These calculated values have been blurred a little, so none is exact.

For reference, the approximate r2SCAN solute-vacancy binding energy (positive if they attract) for Cu migration by the vacancy mechanism in Ag (Fm-3m, fcc, on Ag's site, paired with a vacancy of Ag) is about 0.01 eV.
The segregation energy per defect that approximate r2SCAN assigns to the Σ3 twist (110) molybdenum grain boundary with an impurity O atom occupying interstice 1 is -1.76 eV.
Approximate r2SCAN+rVV10 with HSE06 band edges predicts the electron barrier from the lower sheet into the upper for the 2D heterostructure BN/HfS2 to be about 3.90 eV.
Evaluating the segregation energy from the bulk for the Se dopant occupying Si site 1 in plane 1 of an amorphous Ti0.50Si0.50 contact to Si (2 Ti and 4 Si nearest neighbors, sample 1) with approximate r2SCAN (Ansatz, unrelaxed) gives about -0.96 eV.
With the approximate r2SCAN (Ansatz, unrelaxed) functional, the segregation energy from the bulk for B for Si in plane 2 (site 2, with 4 Si as neighbours) at a contact of amorphous Ti0.50Si0.50 on Si, sample 10 works out to -0.41 eV.
According to approximate r2SCAN+rVV10 with HSE06 band edges, the electron barrier from the lower sheet into the upper for BiTeCl on phosphorene (remark: unreliable, as it has next to no gap) equals -1.46 eV.
Property: transition level below conduction band (0/-2); system: the hydrogen-fluorine pair (H_i–F_O) in theta-Al2O3; approximate HSE06 value: 0.71 eV.
Applied to the zirconium-fluorine pair (Zr_Y–F_O) in cubic Y2O3, approximate HSE06 gives the binding energy (positive if they attract) (between neutral defects) as 0.74 eV.
This section concerns O on P's site next to Sn on In's site in zinc-blende InP (F-43m), whose lowest energy found relative to the nearest pair (charge +2, 4.9 Å apart) in approximate r2SCAN is about -0.16 eV.
Result for Sb migration by the interstitial mechanism in MgO (Fm-3m, rock-salt, charge -1), approximate HSE06 level, migration barrier (in all three dimensions): about 1.00 eV.
Here the binding energy (positive if they attract) (Fermi level at the conduction band's bottom) for a vacancy of W next to interstitial H in 2H-WS2 (P63/mmc) (remark: v_W(-3) may not be converged) is given by approximate HSE06 as about 2.01 eV.
For the tin-aluminum pair (Sn_Zn–Al_Zn) in zincite (ZnO), the metastable transition level below conduction band (+3/+2) at the approximate HSE06 level of theory is 0.0 eV.
This section concerns the Ag(110) [Fm-3m]/CaPtO3(110) [Cmcm] interface (remark: this method failed a lab check: a barrier's change between two metals on one substrate), whose hole barrier in approximate r2SCAN+rVV10 with HSE06 band edges is 1.03 eV.
We report the approximate r2SCAN energy relative to the main interface site (as an interstitial, in the interface) for interstitial copper at the interface of germanium grown on (111)-oriented silicon (1.95×10¹⁴ cm⁻²) (remark: another sort of site lies lower) as about 0.05 eV.
For reference, the approximate PBE0 binding energy (positive if they attract) (Mg_Si(-2) + P_Si(+1) → Mg_Si–P_Si(-1)) for the phosphorus-magnesium pair (P_Si–Mg_Si) in β-Si3N4 is about 1.58 eV.
We consider Ga on Ge's site next to interstitial O in diamond-cubic Ge (Fd-3m) (remark: at or just beyond a band edge in HSE06), for which the approximate HSE06 transition level below conduction band (+1/-1) is about 0.94 eV.
[approximate r2SCAN] The activation energy of diffusion for vacancy-assisted diffusion of substitutional aluminum on rhodium sites in fcc Rh is 3.65 eV.
With exchange and correlation described by approximate dielectric-dependent hybrid with spin–orbit coupling, the electron barrier from the first layer into the second for AgTaO3/La0.5Bi0.5Al0.25Sc0.75O3, (001) orientation, at the in-plane lattice constant of SrTiO3 (remark: this method failed a lab check: barrier for electrons) is 0.68 eV.
